Estimates, from a fitted model

The ML-estimated energy gap of KInW4O14 is 3.1 electronvolts (room temperature).
The ML-estimated energy gap of SrGa1.85In0.15Se4 is 2.8 electronvolts (room temperature).
The ML-estimated energy gap of SbH4NCl5.76F0.24 is 3.9 electronvolts (room temperature).
The ML-estimated Young modulus of Ti0.44Al0.56N is 411 GPa (room temperature).